{"formula": "Ga4In4Sc2As9P", "sg": "P2_1/c, monoclinic", "xc": "ML-r2SCAN+rVV10", "bulk modulus K [GPa]": 68}
{"formula": "ZnNi2O3", "sg": "P1, triclinic", "xc": "ML-r2SCAN+U", "bulk modulus K [GPa]": 196}
{"formula": "Al2Se2S", "sg": "Imm2, orthorhombic", "xc": "ML-r2SCAN meta-GGA", "bulk modulus K [GPa]": 34.0}
{"formula": "Sc15Rb6Cs9O40", "sg": "Cm, monoclinic", "xc": "ML-r2SCAN+U", "bulk modulus K [GPa]": 59}
{"formula": "Eu5LaGe3", "sg": "P6_3/mmc, hexagonal", "xc": "ML-r2SCAN meta-GGA", "bulk modulus K [GPa]": 36.1}
{"formula": "Ga2Al14Y7Si", "sg": "P4/mmm, tetragonal", "xc": "ML-r2SCAN meta-GGA", "bulk modulus K [GPa]": 78}
{"formula": "Ni2ZrY6S11", "sg": "P2_1/m, monoclinic", "xc": "ML-r2SCAN+rVV10", "bulk modulus K [GPa]": 83}
{"formula": "Ga3Zn4LiSr2", "sg": "P-4m2, tetragonal", "xc": "ML-r2SCAN meta-GGA", "bulk modulus K [GPa]": 52}